Q: What does ML-DFT (r2SCAN) give for MoIr3Si2 (Pmc21)?
A: The volume is 14 Å³/atom.

Task: estimate the ML-DFT (r2SCAN) result for Zn3SiO5 (I4/mcm).
Answer: crystallographic density D_x 5.2 g/cm3